Output of a DFT surrogate for known or invented materials (not first-principles results).

GaP/GaAs heterostructure, coherently strained to (001)-oriented GaAs by ML-HSE06 + spin-orbit coupling (remark: this method failed a lab check) => hole barrier from the first layer into the second -0.28 eV
ZnS0.8125Te0.1875/AlSb heterostructure, coherently strained to (110)-oriented In0.125Al0.875Sb by ML-HSE06 + spin-orbit coupling (remark: this method failed a lab check) => hole barrier from the first layer into the second -0.62 eV
Si0.53125Ge0.46875/In0.4375Ga0.5625P on GaAs(110) by ML-HSE06 + spin-orbit coupling (remark: this method failed a lab check) => hole barrier from the first layer into the second 0.64 eV
In0.3125Al0.6875As0.25Sb0.75/Al0.25Ga0.75Sb heterostructure, coherently strained to (001)-oriented GaAs0.1875Sb0.8125 by ML-HSE06 + spin-orbit coupling (remark: this method failed a lab check) => hole barrier from the first layer into the second -0.28 eV
Al0.875Ga0.125As0.5625P0.4375/AlAs heterostructure, coherently strained to (110)-oriented GaAs by ML-HSE06 + spin-orbit coupling (remark: this method failed a lab check) => hole barrier from the first layer into the second -0.08 eV
GaSb/AlP0.3125Sb0.6875 heterostructure, coherently strained to (001)-oriented GaSb by ML-HSE06 + spin-orbit coupling (remark: this method failed a lab check) => hole barrier from the first layer into the second 0.54 eV
AlSb/In0.5625Al0.4375As0.5625Sb0.4375 on InAs(001) by ML-HSE06 + spin-orbit coupling (remark: this method failed a lab check) => hole barrier from the first layer into the second 0.09 eV
Zn0.5625Cd0.4375Se/In0.5625Al0.4375As0.6875P0.3125 heterostructure, coherently strained to (001)-oriented Zn0.625Cd0.375Se by ML-HSE06 + spin-orbit coupling (remark: this method failed a lab check) => hole barrier from the first layer into the second -0.53 eV
In0.3125Al0.6875Sb/In0.125Al0.875Sb heterostructure, coherently strained to (001)-oriented GaSb by ML-HSE06 + spin-orbit coupling (remark: this method failed a lab check) => hole barrier from the first layer into the second 0.14 eV
GaSb/In0.9375Al0.0625As0.625P0.375 heterostructure, coherently strained to (110)-oriented InAs by ML-HSE06 + spin-orbit coupling (remark: this method failed a lab check) => hole barrier from the first layer into the second 0.75 eV
In0.5625Al0.4375As/In0.125Al0.25Ga0.625As0.0625P0.0625Sb0.875 heterostructure, coherently strained to (001)-oriented InP by ML-HSE06 + spin-orbit coupling (remark: this method failed a lab check) => hole barrier from the first layer into the second -0.93 eV
In0.8125Ga0.1875As/Cd0.875Mg0.125S heterostructure, coherently strained to (001)-oriented InAs by ML-HSE06 + spin-orbit coupling (remark: this method failed a lab check) => hole barrier from the first layer into the second 1.26 eV